Estimates for ideal, clean interfaces

ML-estimated r2SCAN+rVV10 run on Pm-3m TiIr3(110) on Pm-3m ScPd3(111) finished: work of separation = 3.84 J/m²
ML-estimated r2SCAN+rVV10 run on tetragonal Ba₂Nb₅O₉ (001)/orthorhombic PdP₂O₆ (010) (remark: this method failed a lab check: work of separation) finished: work of separation = 1.82 J/m²
ML-estimated r2SCAN+rVV10 run on cubic SrPd₂ (110)/B2 ErMg (100) finished: work of separation = 3.02 J/m²
ML-estimated r2SCAN+rVV10 run on tetragonal SnO (001)/tetragonal Pb₂ZrTiO₆ (100) [perovskite (110)] finished: work of separation = 0.5 J/m²
ML-estimated r2SCAN+rVV10 run on cubic LaPb₃ (111)/rhombohedral Y₂C (0001) finished: work of separation = 2.1 J/m²
ML-estimated r2SCAN+rVV10 run on tetragonal SrMoO₄ (112)/cubic MgS (100) finished: work of separation = 0.67 J/m²
ML-estimated r2SCAN+rVV10 run on Pmmn Cu3Al(100) on Fm-3m InTe(111) finished: work of separation = 1.43 J/m²
ML-estimated r2SCAN+rVV10 run on Pm-3m ThRh3(110) on Pnma LaInO3(001) (remark: this method failed a lab check: work of separation) finished: work of separation = 2.59 J/m²
ML-estimated r2SCAN+rVV10 run on La (001)/Ti₂N (110) (remark: this method has passed no lab check, and failed one on pairs that react) finished: work of separation = 2.47 J/m²
ML-estimated r2SCAN+rVV10 run on pyrite-type PdAs₂ (110)/hexagonal LiPd (101̄0) finished: work of separation = 2.25 J/m²
ML-estimated r2SCAN+rVV10 run on Ir(111) on Mo-ended Mo3Si(110) (A15 structure) (remark: this method has passed no lab check, and failed one on pairs that react) finished: work of separation = 5.2 J/m²
ML-estimated r2SCAN+rVV10 run on hexagonal Mg (0001)/orthorhombic Cu₂SnTe₃ (010) finished: work of separation = 0.81 J/m²
ML-estimated r2SCAN+rVV10 run on P-3m1 CaMg2Bi2(0001) on Fm-3m Na2Se(111) finished: work of separation = 0.85 J/m²
ML-estimated r2SCAN+rVV10 run on bcc K (100)/cubic BaF₂ (111) (remark: this method failed a lab check: work of separation) finished: work of separation = 0.23 J/m²
ML-estimated r2SCAN+rVV10 run on P42/mnm MoO2(100) on Fm-3m KI(110) (remark: this method failed a lab check: work of separation) finished: work of separation = 0.43 J/m²
ML-estimated r2SCAN+rVV10 run on oP₁₀-CrB₄ (101)/tetragonal LiOH (001) (remark: this method failed a lab check: work of separation) finished: work of separation = 0.37 J/m²
ML-estimated r2SCAN+rVV10 run on rhombohedral Ba₂PCl (0001)/trigonal SnSe₂ (0001) finished: work of separation = 0.19 J/m²
ML-estimated r2SCAN+rVV10 run on cubic HoTl (100)/η′-Cu₆Sn₅ (001) finished: work of separation = 2.82 J/m²
ML-estimated r2SCAN+rVV10 run on P4/mbm Hf3Si2(110) on Pm-3m TiIr3(111) finished: work of separation = 5.17 J/m²
ML-estimated r2SCAN+rVV10 run on I4/mmm Pt2Si(101) on P2/c YTaO4(010) (remark: this method failed a lab check: work of separation) finished: work of separation = 0.65 J/m²
ML-estimated r2SCAN+rVV10 run on cubic LaZn (111)/rock-salt InTe (110) finished: work of separation = 2.06 J/m²
ML-estimated r2SCAN+rVV10 run on I4/mmm In(110) on Pm-3m ThRh3(100) finished: work of separation = 3.84 J/m²
ML-estimated r2SCAN+rVV10 run on hexagonal Cr₂AlC (101̄0)/Cu3Au-type PaIr₃ (110) finished: work of separation = 3.49 J/m²
ML-estimated r2SCAN+rVV10 run on rhombohedral MoB₂ (101̄1)/orthorhombic PdGe (011) finished: work of separation = 2.84 J/m²
ML-estimated r2SCAN+rVV10 run on tetragonal Ta₂B (001)/tetragonal NdOBr (001) (remark: this method failed a lab check: work of separation) finished: work of separation = 0.71 J/m²
ML-estimated r2SCAN+rVV10 run on tetragonal Cr₅B₃ (101)/A15 Nb₃Te (110) finished: work of separation = 5.67 J/m²
ML-estimated r2SCAN+rVV10 run on Pm-3m YPd3(110) on F-43m GaAs(110) (remark: this method failed a lab check: work of separation) finished: work of separation = 2.23 J/m²
ML-estimated r2SCAN+rVV10 run on orthorhombic ZrGe₂ (010)/tetragonal K₂HgO₂ (001) (remark: this method failed a lab check: work of separation) finished: work of separation = 2.68 J/m²
ML-estimated r2SCAN+rVV10 run on Pm-3m LaCd(100) on Cmc21 Cs2Se3(010) (remark: this method failed a lab check: work of separation) finished: work of separation = 1.95 J/m²
ML-estimated r2SCAN+rVV10 run on tetragonal RbAgO (110)/trigonal CaMg₂Sb₂ (101̄1) finished: work of separation = 0.59 J/m²
ML-estimated r2SCAN+rVV10 run on orthorhombic TlAgTe (100)/orthorhombic SrCaGe (001) finished: work of separation = 1.33 J/m²
ML-estimated r2SCAN+rVV10 run on trigonal Sb₂Te (0001)/hexagonal Nb₂AlC (0001) finished: work of separation = 2.23 J/m²